Predictions of a model fitted to DFT for known or invented materials (not simulated directly):

monoclinic Bi₄NiS₇ (C2/m) by ML-HSE -> predicted band gap 1.58 eV
interface of Ga₀.₉₃₇₅In₀.₀₆₂₅As with GaAs on Al₀.₆₂₅Ga₀.₃₇₅P(001) by ML-HSE06 + SOC (remark: this method failed a lab check) -> barrier height for holes going from In₀.₀₆₂₅Ga₀.₉₃₇₅As to GaAs 0.04 eV
ZnO (0001) with a Nb₃Sn overlayer by ML-r²SCAN -> specific interfacial energy -1.49 J m-2
monoclinic Ba₂₄Cr₇MoO₄₈ (Cm) by ML-evGW0 -> predicted band gap 2.64 eV
V2CH (P-3m1) by ML-r²SCAN -> resistivity ρ at 300 K 11.5 uOhm cm
K3Pb(CO3)(PO4) (P21/m) by ML-r²SCAN -> electron effective mass 1.12 m_e
2H delafossite AgAlO₂ (101̄0)/orthorhombic ScAlN₂ (100) [wurtzite (11-20)] stack by ML-r2SCAN+rVV10 (remark: this method failed a lab check) -> ideal work of separation (W_sep) 1.43 J m-2
monoclinic Sn₃SiO₅ (Cc), (010) slab, from the bulk band edges by ML-HSE -> valence band maximum below the vacuum level 5.35 eV
tetragonal TmHf₃SCl (I4̄) by ML-r2SCAN+rVV10 -> heat of formation -1.05 eV/atom
Fm-3m Au(110) on C2/c BiVO4(110) by ML-r2SCAN+rVV10 with HSE06 band edges (remark: this method failed a lab check) -> Schottky barrier height for electrons 0.92 eV
tetragonal K₃AlF₆ (P4₂/mmc) by ML-r²SCAN -> electron effective mass 0.58 m_e
rhombohedral SrMg₂Zn₂Sn₂ (R3̄m) by ML-r²SCAN -> predicted band gap 0.00 eV